Values estimated by a neural network (not calculations).

1. InAs/In0.8125Ga0.1875As on InP(001): ML-HSE06 + SOC (remark: this method failed a lab check) ΔE<sub>c</sub> (In<sub>0.8125</sub>Ga<sub>0.1875</sub>As relative to InAs) 0.0 eV
2. GaAs0.5Sb0.5/In0.25Al0.75As on GaAs(001): ML-HSE06 + SOC (remark: this method failed a lab check) ΔE<sub>c</sub> (In<sub>0.25</sub>Al<sub>0.75</sub>As relative to GaAs<sub>0.5</sub>Sb<sub>0.5</sub>) 0.0 eV